Within ML-r2SCAN+rVV10, Cd(0001) on MoB2(01−12) (rhombohedral MoB2 structure) (remark: this method failed a lab check) is found to have a W_sep of 2.10 J/m^2.
Within ML-r2SCAN+rVV10, the interface between Al(111) and CaO(110) (remark: this method failed a lab check) is found to have a W_sep of 1.63 J/m^2.
Within ML-r2SCAN+rVV10, TiAl(101) on BaO(001) (rock salt structure) (remark: this method failed a lab check) is found to have a W_sep of 1.20 J/m^2.
the interface between Ru(0001) and Nb-terminated Nb2AlC(0001) was studied in ML-r2SCAN+rVV10 (remark: this method failed a lab check), where its W_sep equals 5.89 J/m^2.